Surrogate-model predictions (not first-principles results):

ML-r2SCAN+rVV10 gives Pd (111) in contact with zinc blende-structured SiC (110) (remark: this method failed a lab check) a work of separation of 3.75 J/m². ML-r2SCAN+rVV10 gives K (110) in contact with BaO-terminated BaZrO3 (001) (remark: this method failed a lab check) a work of separation of 0.30 J/m². ML-r2SCAN+rVV10 gives CuZn (110) in contact with YB-terminated YB2 (11−21) (remark: this method failed a lab check) a work of separation of 2.66 J/m². ML-r2SCAN+rVV10 gives Ni (111) in contact with Ta2O5 (110) (remark: this method failed a lab check) a work of separation of 1.39 J/m². ML-r2SCAN+rVV10 gives RuAl (110) in contact with Sr-terminated SrSnO3 (010) (remark: this method failed a lab check) a work of separation of 0.94 J/m². ML-r2SCAN+rVV10 gives Au (001) in contact with BeO (10−10) (remark: this method failed a lab check) a work of separation of 0.61 J/m². ML-r2SCAN+rVV10 predicts that Pt3Sn (111) in contact with SrF2 (111) (remark: this method failed a lab check) has a work of separation of 0.49 J/m². ML-r2SCAN+rVV10 gives Os(0001) on HfGeO4(112) (scheelite structure) (remark: this method failed a lab check) a work of separation of 2.09 J/m². ML-r2SCAN+rVV10 predicts that TiN (001) in contact with LaInO3 (010) (remark: this method failed a lab check) has a work of separation of 2.34 J/m². ML-r2SCAN+rVV10 gives Pt (001) in contact with ZrN (001) (remark: this method failed a lab check) a work of separation of 4.08 J/m². ML-r2SCAN+rVV10 gives Cu (111) in contact with TiSi-terminated Ti5Si3 (10−11) (remark: this method failed a lab check) a work of separation of 3.13 J/m². ML-r2SCAN+rVV10 predicts that Ni (001) in contact with Li2CO3 (001) (remark: this method failed a lab check) has a work of separation of 0.54 J/m². ML-r2SCAN+rVV10 predicts that In (101) in contact with MoO2 (100) (remark: this method failed a lab check) has a work of separation of 0.90 J/m². ML-r2SCAN+rVV10 gives Pb (001) in contact with Ca-terminated CaSnO3 (010) (remark: this method failed a lab check) a work of separation of 0.49 J/m². ML-r2SCAN+rVV10 gives Zn (0001) in contact with LaOBr (001) (remark: this method failed a lab check) a work of separation of 0.28 J/m². ML-r2SCAN+rVV10 gives NiAl (110) in contact with Hf-terminated SrHfO3 (101) (remark: this method failed a lab check) a work of separation of 1.50 J/m². ML-r2SCAN+rVV10 predicts that Ru (0001) in contact with ZnAl2O4 (001) (remark: this method failed a lab check) has a work of separation of 1.18 J/m². ML-r2SCAN+rVV10 gives Pb (111) in contact with Si2N2O (010) (remark: this method failed a lab check) a work of separation of 0.93 J/m². ML-r2SCAN+rVV10 predicts that Ru (0001) in contact with LaGaO3 (120) (remark: this method failed a lab check) has a work of separation of 1.67 J/m². ML-r2SCAN+rVV10 gives Al(001) on MgTiO3(10−14) (ilmenite structure) (remark: this method failed a lab check) a work of separation of 1.00 J/m². ML-r2SCAN+rVV10 gives Rh(111) on VSi2(11−21) (C40 structure) (remark: this method failed a lab check) a work of separation of 4.93 J/m². ML-r2SCAN+rVV10 predicts that Ag (001) in contact with K-terminated KMgF3 (001) (remark: this method failed a lab check) has a work of separation of 0.30 J/m². ML-r2SCAN+rVV10 gives Al3Sc (111) in contact with CaTiO3 (100) (remark: this method failed a lab check) a work of separation of 1.34 J/m². ML-r2SCAN+rVV10 gives Au (111) in contact with CoSi (001) (remark: this method failed a lab check) a work of separation of 2.49 J/m². ML-r2SCAN+rVV10 gives Ni (001) in contact with Mo-terminated Mo3Si (110) (remark: this method failed a lab check) a work of separation of 4.82 J/m². ML-r2SCAN+rVV10 gives Sb(0001) on IrSi(011) (MnP structure) (remark: this method failed a lab check) a work of separation of 1.11 J/m². ML-r2SCAN+rVV10 predicts that Cu (001) in contact with Mo2C (110) (remark: this method failed a lab check) has a work of separation of 3.47 J/m². ML-r2SCAN+rVV10 gives Os (0001) in contact with Mo2N (101) (remark: this method failed a lab check) a work of separation of 4.27 J/m². ML-r2SCAN+rVV10 predicts that CoAl(110) on La2O3(0001) (A-type sesquioxide structure) (remark: this method failed a lab check) has a work of separation of 1.18 J/m². ML-r2SCAN+rVV10 gives Pt3Sn (111) in contact with La-terminated La2SiO5 (010) (remark: this method failed a lab check) a work of separation of 0.98 J/m². ML-r2SCAN+rVV10 gives Li (110) in contact with rock salt-structured TaN (110) (remark: this method failed a lab check) a work of separation of 2.64 J/m². ML-r2SCAN+rVV10 predicts that Ir (111) in contact with Zr-terminated ZrB2 (0001) (remark: this method failed a lab check) has a work of separation of 6.09 J/m².